# Neural-network predictions for real and hypothetical materials

ML-r2SCAN with hybrid band edges run on a-AlGaO3/Si insulator-semiconductor interface (remark: a learned potential made the glass; this method failed a lab check) finished: conduction band discontinuity (barrier for electrons) = 0.2 eV
an ML model of a dielectric-dependent hybrid + spin-orbit coupling run on SrSnO3/LaLuO3 heterojunction on a (001) BaTi0.25Ge0.75O3 substrate (remark: this method failed a lab check) finished: Ev(first layer) - Ev(second layer) = -1.3 eV
ML-DFT-r2SCAN run on MoNi2Rh [Pmm2], (001) surface finished: E_vac − EF = 4.9 eV
ML-r2SCAN+rVV10 with HSE06 band edges run on trigonal CaBr2·6H2O [P321, no. 150], Tm substitutional on Ca, defect formation energy minimized over growth conditions (remark: further charges may be stable) finished: formation energy for EF in the middle of the band gap = 1.7 eV